Estimates for ideal, clean interfaces

a film of orthorhombic Li2PdO2(011) on rhombohedral ZnTiO3(10-14) was studied in ML-r2SCAN+rVV10, where its work of separation equals 0.78 J/m².
a film of trigonal Se(10-10) on monoclinic ZnV2O6(10-1) was studied in ML-r2SCAN+rVV10, where its work of separation equals 0.25 J/m².
Within ML-r2SCAN+rVV10, a film of MAX-phase Zr2InN(0001) on hexagonal WC(10-10) is found to have a work of separation of 5.56 J/m².
Pna21 BiInO3(010) on P213 ZrOS(110) was studied in ML-r2SCAN+rVV10, where its work of separation equals 1.76 J/m².
Within ML-r2SCAN+rVV10, a film of α2-Ti3Al(0001) on α-Th(100) is found to have a work of separation of 2.84 J/m².
Fm-3m LaMg3(110) on Cmcm ZrGe2(001) was studied in ML-r2SCAN+rVV10, where its work of separation equals 2.3 J/m².
a film of hexagonal Cr2AlC(0001) on hexagonal Zr(10-11) was studied in ML-r2SCAN+rVV10, where its work of separation equals 4.37 J/m².
Within ML-r2SCAN+rVV10, a film of orthorhombic TiSi(001) on wurtz-stannite AgCd2GaS4(100) (remark: this method failed a lab check: work of separation) is found to have a work of separation of 1.22 J/m².
Within ML-r2SCAN+rVV10, a film of tetragonal Ti5Te4(110) on orthorhombic YGe(111) is found to have a work of separation of 1.03 J/m².
a film of orthorhombic ScAlO3(100) on orthorhombic YAlO3(100) was studied in ML-r2SCAN+rVV10, where its work of separation equals 3.78 J/m².
a film of rock-salt KF(100) on monoclinic HfSe3(101) was studied in ML-r2SCAN+rVV10, where its work of separation equals 0.23 J/m².
Within ML-r2SCAN+rVV10, a film of monoclinic PbTi3O7(001) on cubic AlP(111)A is found to have a work of separation of 1.84 J/m².
P63/mmc Ti2AlC(0001) on Fdd2 Au2O3(010) was studied in ML-r2SCAN+rVV10 (remark: this method failed a lab check: work of separation), where its work of separation equals 8.63 J/m².
Within ML-r2SCAN+rVV10, a film of fcc Pt(111) on tetragonal CuAu(001) is found to have a work of separation of 4.35 J/m².
Within ML-r2SCAN+rVV10, F-43m VFeSb(100) on P4/nmm CaHCl(001) is found to have a work of separation of 0.49 J/m².
Within ML-r2SCAN+rVV10, a film of WC-type ZrTe(10-10) on cubic TmMg(100) is found to have a work of separation of 2.17 J/m².